Surrogate-model predictions

compound; functional; remark; work of separation [J/m²]
Ti-terminated Ti5Si3 (0001) (Mn5Si3 type)–Ni (001) interface; ML-estimated r²SCAN+rVV10; this method has passed no lab check, and failed one on pairs that react; 4.77
Pm-3m HfRu(110) on Pnma NaMgF3(001); ML-estimated r²SCAN+rVV10; this method failed a lab check: work of separation; 1.19